Learned estimates of DFT results for known or invented materials (not calculations):

When amorphous Te0.55Ge0.27As0.16Sb0.02 is calculated with ML-r²SCAN+rVV10 (remark: a learned potential made the glass), the modulus of elasticity is 22 GPa.
We ran ML-r²SCAN+rVV10 on amorphous Hf0.71Mg0.25Te0.04O1.75 (remark: a learned potential made the glass) and found that its modulus of elasticity is 141 GPa.
When amorphous silicon aluminum yttrium boron oxynitride (Al/(Si+Al+Y+B) = 0.29, Y/(Si+Al+Y+B) = 0.26, B/(Si+Al+Y+B) = 0.06, N/(N+O) = 0.29) is calculated with ML-r²SCAN+rVV10 (remark: a learned potential made the glass), the modulus of elasticity is 124 GPa.
When amorphous tantalum hafnium oxynitride (Hf/(Ta+Hf) = 0.3, N/(N+O) = 0.11) is calculated with ML-r²SCAN+rVV10 (remark: a learned potential made the glass), the modulus of elasticity is 119 GPa.
When amorphous Si0.89Ba0.07Ge0.04O1.93 is calculated with ML-r²SCAN+rVV10 (remark: a learned potential made the glass), the modulus of elasticity is 61 GPa.
We ran ML-r²SCAN+rVV10 on amorphous Se0.71As0.2P0.09 (remark: a learned potential made the glass) and found that its modulus of elasticity is 14 GPa.
When amorphous B0.62Si0.15P0.13H0.1 (mass density 2.393 g cm⁻³) is calculated with ML-r²SCAN+rVV10 (remark: a learned potential made the glass), the modulus of elasticity is 200 GPa.
When amorphous As14Ge86 is calculated with ML-r²SCAN+rVV10 (remark: a learned potential made the glass), the modulus of elasticity is 69 GPa.
We ran ML-r²SCAN+rVV10 on amorphous germanium-hydrogen (62 at.% Ge and 38 at.% H, mass density 2.115 g cm⁻³) (remark: a learned potential made the glass) and found that its modulus of elasticity is 77 GPa.
When amorphous silicon aluminum oxynitride (Al/(Si+Al) = 0.05, N/(N+O) = 0.64) is calculated with ML-r²SCAN+rVV10 (remark: a learned potential made the glass), the modulus of elasticity is 196 GPa.
We ran ML-r²SCAN+rVV10 on amorphous Ge0.56Te0.29S0.15 (remark: a learned potential made the glass) and found that its modulus of elasticity is 37 GPa.
We ran ML-r²SCAN+rVV10 on amorphous Mg0.64Sc0.36O1.18 (remark: a learned potential made the glass) and found that its modulus of elasticity is 128 GPa.
When amorphous B82Si18 at 1.972 g/cm³ is calculated with ML-r²SCAN+rVV10 (remark: a learned potential made the glass), the modulus of elasticity is 166 GPa.
We ran ML-r²SCAN+rVV10 on amorphous Zn67Al23Sn10 oxide (remark: a learned potential made the glass) and found that its modulus of elasticity is 106 GPa.
When a-C14H36O6Ti44 (2.217 g/cm3) is calculated with ML-r²SCAN+rVV10 (remark: a learned potential made the glass), the modulus of elasticity is 165 GPa.
We ran ML-r²SCAN+rVV10 on amorphous Se0.6In0.34S0.06 (remark: a learned potential made the glass) and found that its modulus of elasticity is 31 GPa.
When amorphous W79Ba21 oxynitride with 49% N is calculated with ML-r²SCAN+rVV10 (remark: a learned potential made the glass), the modulus of elasticity is 75 GPa.
When amorphous Zr0.5Se0.39Mg0.11 is calculated with ML-r²SCAN+rVV10 (remark: a learned potential made the glass), the modulus of elasticity is 80 GPa.
We ran ML-r²SCAN on amorphous Ga0.77B0.23 (remark: a learned potential made the glass; the modulus is about 15% above a fully relaxed glass's) and found that its modulus of elasticity is 82 GPa.
When amorphous tantalum germanium oxynitride (Ge/(Ta+Ge) = 0.07, N/(N+O) = 0.75) is calculated with ML-r²SCAN+rVV10 (remark: a learned potential made the glass), the modulus of elasticity is 152 GPa.
We ran ML-r²SCAN+rVV10 on amorphous Si0.28B0.26Ti0.26Zr0.2O1.87 (remark: a learned potential made the glass) and found that its modulus of elasticity is 74 GPa.
We ran ML-r²SCAN+rVV10 on amorphous Zr0.79La0.21O1.9 (remark: a learned potential made the glass) and found that its modulus of elasticity is 123 GPa.
We ran ML-r²SCAN+rVV10 on amorphous Ca0.79Hf0.21O1.21 (remark: a learned potential made the glass) and found that its modulus of elasticity is 81 GPa.
When amorphous C0.79Mg0.21 (mass density 2.252 g cm⁻³) is calculated with ML-r²SCAN+rVV10 (remark: a learned potential made the glass), the modulus of elasticity is 190 GPa.
When amorphous Al0.49B0.3Nb0.21O1.71 is calculated with ML-r²SCAN+rVV10 (remark: a learned potential made the glass), the modulus of elasticity is 97 GPa.
We ran ML-r²SCAN+rVV10 on amorphous Hf0.41Al0.39Si0.2O1.8 (remark: a learned potential made the glass) and found that its modulus of elasticity is 130 GPa.
When amorphous Al0.65Ti0.18Hf0.17O1.675 is calculated with ML-r²SCAN+rVV10 (remark: a learned potential made the glass), the modulus of elasticity is 154 GPa.
We ran ML-r²SCAN on amorphous Fe0.74Si0.1P0.08Ta0.08 (remark: a learned potential made the glass; the modulus is about 15% above a fully relaxed glass's) and found that its modulus of elasticity is 154 GPa.
When amorphous Al0.34N0.32C0.18H0.16 (mass density 2.019 g cm⁻³) is calculated with ML-r²SCAN+rVV10 (remark: a learned potential made the glass), the modulus of elasticity is 153 GPa.
We ran ML-r²SCAN+rVV10 on amorphous In0.47Zn0.27W0.14Ga0.12O1.58 (remark: a learned potential made the glass) and found that its modulus of elasticity is 93 GPa.
When amorphous Te0.43Sb0.24Ge0.21Si0.12 is calculated with ML-r²SCAN+rVV10 (remark: a learned potential made the glass), the modulus of elasticity is 27 GPa.
We ran ML-r²SCAN+rVV10 on amorphous Ba57Cu32Si11 oxide (remark: a learned potential made the glass) and found that its modulus of elasticity is 45 GPa.